Machine-learning estimates, not calculations

Within ML-predicted hybrid DFT (HSE06), Bi on Si's site next to interstitial Li in diamond cubic Si [Fd-3m] (remark: shallow levels aren't counted) is found to have a trap level E$_t$ − E$_v$ (0/1+) of 0.94 eV.
A defect pair of a Zr vacancy defect and a C-for-O substitution in zirconium(IV) silicate (ZrSiO$_4$) [I4$_1$/amd] was studied in ML-predicted hybrid DFT (HSE06) (remark: shallow levels aren't counted), where its trap level E$_t$ − E$_v$ (2−/0) equals 3.3 eV.
A defect pair of a Na-for-La substitution and a Mn-for-La substitution in A-type lanthanum(III) oxide was studied in ML-predicted hybrid DFT (HSE06) (remark: shallow levels aren't counted), where its trap level E$_t$ − E$_v$ (4−/3−) equals 4.21 eV.
Within ML-predicted hybrid DFT (HSE06), C on O's site next to a vacancy of O in rutile SnO2 [P42/mnm] (remark: shallow levels aren't counted) is found to have a trap level E$_t$ − E$_v$ (2+/4+) of 1.63 eV.
A defect pair of Co in an interstitial position and a F-for-C substitution in 4H-carborundum was studied in ML-predicted hybrid DFT (HSE06) (remark: shallow levels aren't counted), where its trap level E$_t$ − E$_v$ (1−/0) equals 3.02 eV.
A defect pair of F in an interstitial position and a Fe-for-Zr substitution in monoclinic zirconium oxide [P2$_1$/c] was studied in ML-estimated hybrid DFT (HSE06) (remark: shallow levels aren't counted), where its trap level E$_t$ − E$_v$ (1+/2+) equals 0.14 eV.
Within ML-hybrid DFT (HSE06), Nb on Si's site next to P on Si's site in Si2N2O [Cmc21] (remark: shallow levels aren't counted) is found to have a trap level E$_t$ − E$_v$ (2−/0) of 5.19 eV.
Within ML-predicted hybrid DFT (HSE06), a defect pair of Si on a lattice site and N on a lattice site in cubic diamond (carbon) (remark: shallow levels aren't counted) is found to have a trap level E$_t$ − E$_v$ (0/1+) of 3.58 eV.
A defect pair of a S-for-O substitution and a N-for-O substitution in α-aluminium oxide was studied in surrogate hybrid DFT (HSE06) (remark: shallow levels aren't counted), where its trap level E$_t$ − E$_v$ (0/1+) equals 2.77 eV.
Within ML-hybrid DFT (HSE06), a defect pair of C in an interstitial position and a Br-for-N substitution in wurtzite aluminium nitride (remark: shallow levels aren't counted) is found to have a trap level E$_t$ − E$_v$ (0/1+) of 2.47 eV.
A defect pair of a Sr-for-Hf substitution and a Cu-for-Hf substitution in monoclinic hafnium dioxide was studied in ML-predicted hybrid DFT (HSE06) (remark: shallow levels aren't counted), where its trap level E$_t$ − E$_v$ (1−/0) equals 0.82 eV.
A defect pair of W on a lattice site and Al on a lattice site in diamond-cubic germanium was studied in ML-predicted hybrid DFT (HSE06) (remark: shallow levels aren't counted), where its trap level E$_t$ − E$_v$ (0/1+) equals 0.66 eV.
Y on Ga's site next to interstitial Cr in wurtzite GaN [P63mc] was studied in ML-predicted hybrid DFT (HSE06) (remark: shallow levels aren't counted), where its trap level E$_t$ − E$_v$ (0/1+) equals 2.74 eV.
Mg on Y's site next to Si on Y's site in cubic Y2O3 [Ia-3] was studied in ML-hybrid DFT (HSE06) (remark: shallow levels aren't counted), where its trap level E$_t$ − E$_v$ (2−/0) equals 4.91 eV.
Within ML-hybrid DFT (HSE06), a defect pair of vanadium in an interstitial position and a Sn-for-Ge substitution in zincblende SiGe [F$\bar{4}$3m] (ordered alloy) (remark: shallow levels aren't counted) is found to have a trap level E$_t$ − E$_v$ (1+/2+) of 0.25 eV.
Within estimated hybrid DFT (HSE06), a defect pair of Mn in an interstitial position and H in an interstitial position in hafnium zirconate (HfZrO$_4$) [Pc] (ordered alloy) (remark: shallow levels aren't counted) is found to have a trap level E$_t$ − E$_v$ (0/1+) of 3.79 eV.
Within ML-hybrid DFT (HSE06), a defect pair of a Sn-for-Si substitution and a Cd-for-Si substitution in β-trisilicon tetranitride [P6$_3$/m] (remark: shallow levels aren't counted) is found to have a trap level E$_t$ − E$_v$ (1−/0) of 0.89 eV.
Within ML-predicted hybrid DFT (HSE06), a defect pair of Ni in an interstitial position and a Ga vacancy defect in zincblende gallium monophosphide (remark: shallow levels aren't counted) is found to have a trap level E$_t$ − E$_v$ (3−/2−) of 1.79 eV.
A defect pair of a Zn vacancy defect and a Ta-for-Zn substitution in indium gallium zinc oxide (InGaZnO$_4$) [P2/m] (ordered alloy) was studied in surrogate hybrid DFT (HSE06) (remark: shallow levels aren't counted), where its trap level E$_t$ − E$_v$ (1+/2+) equals 0.34 eV.
Within estimated hybrid DFT (HSE06), a defect pair of a Se-for-As substitution and an Ag-for-Ga substitution in zincblende gallium monoarsenide (remark: shallow levels aren't counted) is found to have a trap level E$_t$ − E$_v$ (1−/0) of 0.29 eV.
Within surrogate hybrid DFT (HSE06), a defect pair of a Mg interstitial and H in an interstitial position in magnesium monoxide (MgO) [Fm$\bar{3}$m] (remark: shallow levels aren't counted) is found to have a trap level E$_t$ − E$_v$ (1+/3+) of 3.37 eV.
Within ML-estimated hybrid DFT (HSE06), Y on Ce's site next to Zr on Ce's site in ceria (CeO2) [Fm-3m] (remark: shallow levels aren't counted) is found to have a trap level E$_t$ − E$_v$ (0/1+) of 0.82 eV.
Within ML-estimated hybrid DFT (HSE06), a defect pair of a Ga interstitial and a Ti-for-Ga substitution in monoclinic gallia (remark: shallow levels aren't counted) is found to have a trap level E$_t$ − E$_v$ (1+/3+) of 3.63 eV.
A defect pair of C in an interstitial position and a Ga-for-B substitution in boron nitride (BN) [F$\bar{4}$3m] was studied in ML-predicted hybrid DFT (HSE06) (remark: shallow levels aren't counted), where its trap level E$_t$ − E$_v$ (2−/1−) equals 4.59 eV.
A defect pair of a Ge-for-Ca substitution and an Ag-for-Ca substitution in calcium difluoride (CaF$_2$) [Fm$\bar{3}$m] was studied in ML-predicted hybrid DFT (HSE06) (remark: shallow levels aren't counted), where its trap level E$_t$ − E$_v$ (3−/1−) equals 7.97 eV.
A defect pair of a Ti-for-Al substitution and a Nb-for-Al substitution in rhombohedral lanthanum aluminum oxide [R$\bar{3}$c] was studied in ML-predicted hybrid DFT (HSE06) (remark: shallow levels aren't counted), where its trap level E$_t$ − E$_v$ (0/1+) equals 4.39 eV.
A defect pair of Mn in an interstitial position and a Ti-for-In substitution in bixbyite indium sesquioxide was studied in estimated hybrid DFT (HSE06) (remark: shallow levels aren't counted), where its trap level E$_t$ − E$_v$ (1+/2+) equals 2.25 eV.
Fe on B's site next to O on As's site in cubic BAs [F-43m] was studied in estimated hybrid DFT (HSE06) (remark: shallow levels aren't counted), where its trap level E$_t$ − E$_v$ (1−/0) equals 1.18 eV.
Ba on Ge's site next to In on Ge's site in α-quartz GeO2 [P3121] was studied in ML-estimated hybrid DFT (HSE06) (remark: shallow levels aren't counted), where its trap level E$_t$ − E$_v$ (3−/2−) equals 3.81 eV.
Within ML-estimated hybrid DFT (HSE06), interstitial Na next to interstitial Na in alpha-quartz SiO2 [P3221] (remark: shallow levels aren't counted) is found to have a trap level E$_t$ − E$_v$ (0/2+) of 5.13 eV.
Al on Zn's site next to Ni on Zn's site in ZnTe [F-43m] was studied in estimated hybrid DFT (HSE06) (remark: shallow levels aren't counted), where its trap level E$_t$ − E$_v$ (0/1+) equals 0.84 eV.